| crystal | symmetry | case | functional | remark | defect formation energy at mid-gap [eV] |
|---|---|---|---|---|---|
| ordered AgIn0.5Al0.5Se2 | No. 82 | interstitial hydrogen, in the growth that favours it most | ML-r2SCAN+rVV10 with HSE06 band edges | further charges may be stable | 1.42 |
| NaBiS2 | No. 166 | sodium-on-bismuth antisite defect, in the growth that favours it most | ML-r2SCAN+rVV10 with HSE06 band edges | further charges may be stable | 0.15 |
| Ag2InGaTe4 | I-4 | Mg on In's site, in the growth that favours it most | ML-r2SCAN+rVV10 with HSE06 band edges | further charges may be stable | 0.16 |
| CaB4S7 | No. 31 | iron substitutional on boron, in the growth that favours it most | ML-r2SCAN with HSE06 band edges | further charges may be stable | 0.77 |